At the ML-r2SCAN meta-GGA level, Hf2Sc3TaP6 in C2/m shows a modulus of rigidity (G) of 81 GPa.
At the ML-r2SCAN meta-GGA level, hexagonal TaSi<sub>2</sub>W in P6<sub>3</sub>/mcm, no. 193 shows a modulus of rigidity (G) of 115 GPa.
According to ML-r²SCAN+rVV10, triclinic ZnGdAlTe<sub>2</sub>Se<sub>2</sub> in P1, no. 1 has a modulus of rigidity (G) of 20.2 GPa.
At the ML-r2SCAN meta-GGA level, trigonal Sc<sub>10</sub>C<sub>5</sub>As<sub>4</sub>HF in P-3m1, no. 164 shows a modulus of rigidity (G) of 75 GPa.
At the ML-r2SCAN meta-GGA level, orthorhombic Hf<sub>14</sub>ZrTeO<sub>32</sub> in Cmc2<sub>1</sub>, no. 36 shows a modulus of rigidity (G) of 87 GPa.
At the ML-r2SCAN meta-GGA level, tetragonal La<sub>2</sub>Rh<sub>3</sub>ZnSi<sub>4</sub> in P-4m2, no. 115 shows a modulus of rigidity (G) of 48.5 GPa.
According to ML-r2SCAN meta-GGA, Co3Ni8FeSb12 in P-31m has a modulus of rigidity (G) of 60 GPa.
According to ML-r2SCAN meta-GGA, Mn3Cu in Cmcm has a modulus of rigidity (G) of 53 GPa.
According to ML-r2SCAN meta-GGA, triclinic Be<sub>2</sub>Nb<sub>2</sub>O<sub>7</sub> in P-1, no. 2 has a modulus of rigidity (G) of 87 GPa.
According to ML-r²SCAN+rVV10, trigonal In<sub>4</sub>S<sub>5</sub> in P-3m1, no. 164 has a modulus of rigidity (G) of 18.1 GPa.
At the ML-r2SCAN meta-GGA level, monoclinic CsSb<sub>2</sub>O<sub>5</sub>F in C2/c, no. 15 shows a modulus of rigidity (G) of 42.4 GPa.
According to ML-r2SCAN meta-GGA, La3MnAl12Ge4 in P1 has a modulus of rigidity (G) of 43.9 GPa.